Surrogate-model predictions

{"formula": "β-trisilicon tetranitride", "case": "Ca_Si-Va_N complex", "xc": "estimated HSE06", "binding energy for Ca_Si^{2-} + Va_N^{1-} → (Ca_Si-Va_N)^{3-} (energy cost of separating the pair) [eV]": 0.6}
{"formula": "m-zirconium oxide", "case": "Be_Zr-Se_O complex", "xc": "estimated HSE06", "binding energy for E_F at midgap (energy cost of separating the pair) [eV]": 1.42}
{"formula": "alpha-quartz SiO2", "sg": "P3221", "case": "Se on O's site next to a vacancy of O", "xc": "ML-estimated HSE06", "binding energy for Se_O^{0} + Va_O^{1-} + e⁻ → (Se_O-Va_O)^{2-} (energy cost of separating the pair) [eV]": 1.07}
{"formula": "diamond cubic elemental silicon", "sg": "#227", "case": "Mg_Si-Va_Si complex", "xc": "surrogate HSE06", "binding energy for Mg_Si^{0} + Va_Si^{0} → (Mg_Si-Va_Si)^{0} (energy cost of separating the pair) [eV]": 2.76}
{"formula": "diamond-cubic germanium", "case": "Te_Ge-Ge_i complex", "xc": "ML-estimated HSE06", "binding energy for Te_Ge^{2+} + Ge_i^{0} + e⁻ → (Te_Ge-Ge_i)^{1+} (energy cost of separating the pair) [eV]": 0.47}
{"formula": "wurtzite GaN", "sg": "P63mc", "case": "Ba on Ga's site next to interstitial Li", "xc": "ML-estimated HSE06", "binding energy for Ba_Ga^{0} + Li_i^{1+} → (Ba_Ga-Li_i)^{1+} (energy cost of separating the pair) [eV]": 0.47}
{"formula": "β-gallia", "sg": "#12", "case": "F_i-H_i complex", "xc": "estimated HSE06", "binding energy for E_F at midgap (energy cost of separating the pair) [eV]": 0.97}
{"formula": "cubic yttrium(III) oxide", "case": "Lu_Y-Co_i complex", "xc": "ML-HSE06", "binding energy for Lu_Y^{0} + Co_i^{3+} → (Lu_Y-Co_i)^{3+} (energy cost of separating the pair) [eV]": 0.18}
{"formula": "monoclinic hafnium dioxide", "sg": "#14", "case": "P_O-Ti_Hf complex", "xc": "surrogate HSE06", "binding energy for Fermi level at the host's own trapped hole's level (energy cost of separating the pair) [eV]": 0.93}
{"formula": "sapphire (aluminium oxide)", "case": "Be_Al-In_Al complex", "xc": "estimated HSE06", "binding energy for Be_Al^{1-} + In_Al^{2-} → (Be_Al-In_Al)^{3-} (energy cost of separating the pair) [eV]": -0.38}
{"formula": "zinc-blende gallium(III) phosphide", "sg": "#216", "case": "C_i-Li_i complex", "xc": "ML-estimated HSE06", "binding energy for C_i^{1-} + Li_i^{1+} → (C_i-Li_i)^{0} (energy cost of separating the pair) [eV]": 0.99}
{"formula": "bixbyite indium sesquioxide", "case": "Hf_In-C_i complex", "xc": "estimated HSE06", "binding energy for neutral defects (energy cost of separating the pair) [eV]": 0.31}
{"formula": "rhombohedral perovskite lanthanum aluminum oxide", "case": "Ag_Al-N_i complex", "xc": "estimated HSE06", "binding energy for Ag_Al^{2-} + N_i^{1-} → (Ag_Al-N_i)^{3-} (energy cost of separating the pair) [eV]": -0.11}
{"formula": "zinc-blende gallium(III) arsenide", "case": "C_As-F_As complex", "xc": "ML-estimated HSE06", "binding energy for E_F at the CBM (energy cost of separating the pair) [eV]": 0.11}
{"formula": "4H-carborundum", "case": "C_Si-Na_C complex", "xc": "surrogate HSE06", "binding energy for E_F at the CBM (energy cost of separating the pair) [eV]": 2.15}
{"formula": "anatase TiO2", "sg": "I41/amd", "case": "P on Ti's site next to interstitial Mn", "xc": "ML-predicted HSE06", "binding energy for P_Ti^{1+} + Mn_i^{4+} → (P_Ti-Mn_i)^{5+} (energy cost of separating the pair) [eV]": 0.42}
{"formula": "rutile germanium oxide", "sg": "#136", "case": "Ga_Ge-Te_O complex", "xc": "estimated HSE06", "binding energy for Ga_Ge^{1-} + Te_O^{0} → (Ga_Ge-Te_O)^{1-} (energy cost of separating the pair) [eV]": 0.16}
{"formula": "zinc-blende Si0.5Ge0.5", "case": "P_Si-Co_i complex, modeled as an ordered alloy", "xc": "ML-predicted HSE06", "binding energy for neutral defects (energy cost of separating the pair) [eV]": 0.31}
{"formula": "zinc-blende ZnSe", "case": "Cl_i-F_i complex", "xc": "ML-predicted HSE06", "binding energy for Cl_i^{0} + F_i^{1-} → (Cl_i-F_i)^{1-} (energy cost of separating the pair) [eV]": 0.42}
{"formula": "tetragonal strontium titanium oxide", "case": "Fe_Ti-S_O complex", "xc": "estimated HSE06", "binding energy for neutral defects (energy cost of separating the pair) [eV]": 0.48}
{"formula": "diamond (carbon)", "case": "Ge_C-N_i complex", "xc": "surrogate HSE06", "binding energy for neutral defects (energy cost of separating the pair) [eV]": 0.1}
{"formula": "wurtzite aluminium nitride", "sg": "#186", "case": "As_N-H_i complex", "xc": "ML-predicted HSE06", "binding energy for neutral defects (energy cost of separating the pair) [eV]": 0.44}
{"formula": "cubic scandium(III) oxide", "case": "Sb_Sc-W_Sc complex", "xc": "ML-estimated HSE06", "binding energy for E_F at midgap (energy cost of separating the pair) [eV]": -0.4}
{"formula": "cuprite (dicopper oxide)", "case": "P_O-H_i complex", "xc": "ML-predicted HSE06", "binding energy for P_O^{1-} + H_i^{1+} → (P_O-H_i)^{0} (energy cost of separating the pair) [eV]": 1.37}